Estimates from a network trained on simulations (not calculations):

ML-HSE06 hybrid DFT gives KCa(CO₃)₂ in C2/c, monoclinic a predicted bandgap energy of 0.00 eV.